A fitted model's guesses for materials that may not exist.

1. Pd6CoZn2 (space group P-62m, hexagonal): ML-DFT (r2SCAN) rigidity modulus 47.4 GPa
2. AgGaTeSe (space group Cc, monoclinic), N-on-Te substitution (N_Te): ML-r²SCAN+rVV10 with HSE06 band edges (remark: further charges may be stable) (-1/0) defect level above the top of the valence band 0.02 eV
3. amorphous Ta46Sr38Al12B4 oxide: ML-r²SCAN with HSE06's shift (remark: a learned potential made the glass; this method failed a lab check) predicted Tauc gap 5.17 eV
4. monolayer Sb2Te3 on Zn(10-10): ML-r²SCAN+rVV10 rigid work of separation 0.45 J m-2
5. YTiSi (space group P4/nmm, tetragonal): ML-DFT (r2SCAN) formation energy from the elements -0.73 eV per atom
6. SrGa2Ge2O8 (space group P2_1/c, monoclinic), Li-on-Sr substitution (Li_Sr): ML-r²SCAN with HSE06 band edges (remark: further charges may be stable) (-1/0) defect level above the top of the valence band 1.66 eV
7. MnInVF6 (space group C2): ML-r²SCAN+U and HSE06 static relative permittivity 12.7
8. Zn4SeS3 (space group R3m), interstitial Mg: an ML model of the study of a defect (r²SCAN, against HSE06's band edges) (remark: further charges may be stable) E_f(defect) at E_F = (E_V + E_C)/2 for the most favorable chemical potentials 2.15 eV
9. PbAgPuSe3 (space group Cmcm): ML-r²SCAN+rVV10 electron band mass 6.9 mₑ
10. Li2N (space group P6_3/mmc, hexagonal): ML-DFT (r2SCAN) bulk modulus B_0 55 GPa
11. As41Se41Ga18 glass: ML-r²SCAN+D3 (remark: a learned potential made the glass) predicted bandgap without tail states 1.54 eV
12. Cs2SrGeO4 (space group P-62m, hexagonal), (11-21)-oriented surface: ML-DFT (r2SCAN) surface energy γ 0.56 J m-2
13. Cs2CdSnSe4 (space group I-42m, tetragonal): ML-r²SCAN+rVV10 electron band mass 0.42 mₑ
14. C11H11N9O3 (space group P-1): ML-hybrid DFT (HSE06) predicted E_gap 3.63 eV
15. bilayer GeSeS: ML-r²SCAN+rVV10 (remark: this method failed a lab check) work of adhesion (W_ad) 0.246 J m-2
16. SrCo2B2 (space group I4/mmm, tetragonal): ML-revTPSS formation energy from the elements -0.35 eV per atom
17. CdS0.8125Se0.1875–InP heterointerface on a (001) InP substrate: ML-HSE06+SOC (remark: this method failed a lab check) CBO (InP − CdS0.8125Se0.1875) 0.22 eV
18. Ca17Sb3Te4S7 (space group Cmcm, orthorhombic): ML-r²SCAN+rVV10 (remark: without LO-TO splitting) highest phonon wavenumber at q = 0 (without LO–TO splitting) 332 cm^-1
19. HfMo2–InGaP2 (001) interface: ML-DFT (r2SCAN) interfacial energy γ -0.12 J m-2
20. Ge (space group Fd-3m, cubic), B substitutional (B_Ge): ML-r²SCAN with HSE06 band edges (remark: further charges may be stable) (-1/0) defect level above the top of the valence band 0.01 eV
21. a-Ga0.8Mg0.2O1.4/GaN stack: ML-r²SCAN with hybrid band edges (remark: a learned potential made the glass; this method failed a lab check) electron tunneling barrier 0.50 eV
22. Zr4PRh2Au (space group Amm2, orthorhombic): ML-DFT (r2SCAN) free-carrier plasma frequency 3.10 eV
23. Zr3Ta22O8 (space group Cmmm), (021) surface: ML-DFT (PBEsol) work function φ 3.97 eV
24. Si2OAs2 (space group Cmc2_1, orthorhombic), Si-on-As antisite (Si_As): ML-r²SCAN with HSE06 band edges (remark: further charges may be stable) (-1/0) defect level above the top of the valence band 0.92 eV